# Neural-network predictions for materials that may not exist

| compound | symmetry | system | method | remark | result |
|---|---|---|---|---|---|
| magnesium boron nitride | P4/mmm | point defect Li_{Mg} | an ML model of the study of a defect (r²SCAN, against HSE06's band edges, with one trapped carrier's self-interaction removed) | further charges may be stable | ΔHf of the defect at EF = E_VBM + Eg/2 in its most favorable growth limit 0.40 eV |
| Tl2CaSe2 | R-3m | point defect H_{i} | an ML model of the study of a defect (r²SCAN+rVV10, against HSE06's band edges) | further charges may be stable | ΔHf of the defect at EF = E_VBM + Eg/2 in its most favorable growth limit 1.38 eV |
| Sr2NbN3 | C2/c | point defect C_{N}, in the growth that favours it most | ML-r²SCAN with HSE06 band edges | further charges may be stable | formation energy with the Fermi level at midgap 1.19 eV |
| zirconium disulfide | P-3m1 | point defect Lu_{Zr}, in the growth that favours it most | ML-r²SCAN+rVV10 with HSE06 band edges | further charges may be stable | formation energy with the Fermi level at midgap 0.75 eV |
| Ba2ZnO3 | C2/c | point defect Pd_{i} | an ML model of the study of a defect (r²SCAN, against HSE06's band edges) | further charges may be stable | ΔHf of the defect at EF = E_VBM + Eg/2 in its most favorable growth limit 3.22 eV |
| Ca2GeSe4 | Pnma | Se on Ge's site, in the growth that favours it most | ML-r²SCAN with HSE06 band edges | further charges may be stable | formation energy with the Fermi level at midgap 1.77 eV |
| Sr2Al6O11 | Pnnm | point defect Br_{O}, in the growth that favours it most | ML-r²SCAN with HSE06 band edges | further charges may be stable | formation energy with the Fermi level at midgap 1.78 eV |
| indium borate | R-3c | point defect N_{O}, in the growth that favours it most | ML-r²SCAN with HSE06 band edges | further charges may be stable | formation energy with the Fermi level at midgap 2.52 eV |
| Rb2Li3Al3Se5S4 | C2/m | point defect Ni_{Al}, in the growth that favours it most | ML-r²SCAN with HSE06 band edges | further charges may be stable | formation energy with the Fermi level at midgap 0.74 eV |
| ordered Mg0.25Cd0.75Te | Amm2 | point defect Sb_{Te}, in the growth that favours it most | ML-r²SCAN+rVV10 with HSE06 band edges | further charges may be stable | formation energy with the Fermi level at midgap 0.74 eV |
| phosphorus | Cmce | point defect S_{i}, in the growth that favours it most | ML-r²SCAN+rVV10 with HSE06 band edges | further charges may be stable | formation energy with the Fermi level at midgap 1.54 eV |
| Cu2Ga2TeSe3 | C2 | Cu vacancy, in the growth that favours it most | ML-r²SCAN with HSE06 band edges | further charges may be stable | formation energy with the Fermi level at midgap -0.15 eV |
| Mg2SiO4 | Pnma | Li on Mg's site | an ML model of the study of a defect (r²SCAN, against HSE06's band edges, with one trapped carrier's self-interaction removed) | further charges may be stable | ΔHf of the defect at EF = E_VBM + Eg/2 in its most favorable growth limit -0.09 eV |
| ordered In0.75Al0.25P | I-42m | point defect P_{i}, in the growth that favours it most | ML-r²SCAN with HSE06 band edges | further charges may be stable | formation energy with the Fermi level at midgap 2.90 eV |
| BaMn3S4 | Pa-3 | point defect N_{S}, in the growth that favours it most | ML-r²SCAN+rVV10 with HSE06 band edges | further charges may be stable | formation energy with the Fermi level at midgap 2.01 eV |
| phosphorus trioxide | P2_1/m | point defect F_{O} | an ML model of the study of a defect (r²SCAN+rVV10, against HSE06's band edges) | further charges may be stable | ΔHf of the defect at EF = E_VBM + Eg/2 in its most favorable growth limit 1.26 eV |
| ordered Cd0.5Zn0.5S | Pmc2_1 | point defect Mg_{i}, in the growth that favours it most | ML-r²SCAN with HSE06 band edges | further charges may be stable | formation energy with the Fermi level at midgap 1.19 eV |
| ordered Cd0.75Mg0.25S | P-43m | point defect v_{Cd}, in the growth that favours it most | ML-r²SCAN with HSE06 band edges | further charges may be stable | formation energy with the Fermi level at midgap 2.29 eV |
| Au6TeO12 | R-3 | point defect v_{Au}, in the growth that favours it most | ML-r²SCAN+rVV10 with HSE06 band edges | further charges may be stable | formation energy with the Fermi level at midgap 3.26 eV |
| La3Au3Bi4 | I-43d | point defect Zn_{Bi}, in the growth that favours it most | ML-r²SCAN+rVV10 with HSE06 band edges | further charges may be stable | formation energy with the Fermi level at midgap 1.50 eV |
| Cd3Te2Se | Cc | point defect H_{i}, in the growth that favours it most | ML-r²SCAN+rVV10 with HSE06 band edges | further charges may be stable | formation energy with the Fermi level at midgap 1.69 eV |
| Ag2CdSnSeS3 | Cm | Cr on Ag's site | an ML model of the study of a defect (r²SCAN+rVV10, against HSE06's band edges) | further charges may be stable | ΔHf of the defect at EF = E_VBM + Eg/2 in its most favorable growth limit 1.63 eV |
| Ra4Ti3O10 | Fmm2 | point defect O_{i}, in the growth that favours it most | ML-r²SCAN with HSE06 band edges | further charges may be stable | formation energy with the Fermi level at midgap 1.99 eV |
| magnesium zirconate | R3c | point defect N_{i} | an ML model of the study of a defect (r²SCAN, against HSE06's band edges) | further charges may be stable | ΔHf of the defect at EF = E_VBM + Eg/2 in its most favorable growth limit 5.73 eV |